A fitted model's guesses for possibly hypothetical materials (not calculations):

| crystal | space group | system | theory | remark | result |
|---|---|---|---|---|---|
| LiCoVO4 | C2/c | - | ML-r2SCAN+U | - | shear modulus 50 GPa |
| CaScInCl$_6$ | P4/nbm, no. 125 | - | ML-r2SCAN+rVV10 | - | hole mass 1.05 m_e |
| interface of In$_{0.25}$Ga$_{0.75}$As$_{0.8125}$P$_{0.1875}$ with Al$_{0.125}$Ga$_{0.875}$As$_{0.9375}$Sb$_{0.0625}$, strained to InP (001) | - | - | ML-HSE06 + SOC | this method failed a lab check | hole barrier from the first layer into the second -0.09 eV |
| CaO$_2$(001) grown on K$_2$O(110), fit 3 | - | - | ML-r2SCAN+rVV10 with HSE06 band edges | - | valence offset (film less substrate) -1.85 eV |
| RbZnAuS$_2$ | Cmme, no. 67 | - | ML-r2SCAN and r2SCAN+rVV10 | - | electronic permittivity 5.00 |
| Sr(001)/W-terminated WC(0001) | - | - | ML-r2SCAN+rVV10 | this method failed a lab check | work of separation 1.75 J/m² |
| barium zinc tungstate | I4/m, no. 87 | (001) surface | ML-r²SCAN | - | ionization energy 4.21 eV |
| YAg/In$_2$AsP(001) | - | - | ML-r²SCAN | - | interface energy -1.61 J/m² |
| potassium manganate(VII) | P2$_1$/c, no. 14 | - | ML-HSE06 | - | predicted band gap 3.31 eV |
| SrZn$_{15}$TeS$_{15}$ | I$\bar{4}$, no. 82 | temperature: 300 | ML-r²SCAN | - | mean lattice thermal conductivity with one isotope of each element at 300 K by the Boltzmann equation in r2SCAN 6.6 W/(m K) |
| amorphous Al93Mg7 oxide | - | - | ML-r2SCAN+rVV10 | a learned potential made the glass | density 3.14 g/cm³ |
| ordered NiGe$_{0.5}$Si$_{0.5}$ | P2$_1$/m, no. 11 | V$_{\mathrm{Si}}^{0}$ center, silicon-rich environment | ML-r²SCAN | - | defect formation energy 1.87 eV |
| Y$_4$N$_2$Te$_2$Se | C2/m, no. 12 | - | ML-r²SCAN | - | mean lattice thermal conductivity with one isotope of each element at 300 K by the Boltzmann equation in r2SCAN 4.4 W/(m K) |
| ordered RbMg$_{0.5}$Zn$_{0.5}$F$_3$ | Fm$\bar{3}$m, no. 225 | - | ML-r2SCAN+U | - | shear modulus 41.8 GPa |
| Ti$_2$Cd$_4$N | P$\bar{3}$m1, no. 164 | V$_{\mathrm{Ti}}^{0}$ center, titanium-rich environment | ML-r²SCAN | - | defect formation energy 3.49 eV |
| Nd$_3$Pt$_7$Sb$_4$ | C2/m, no. 12 | (10$\bar{1}$) surface | ML-RPBE | - | adsorption energy of CO by RPBE -1.02 eV |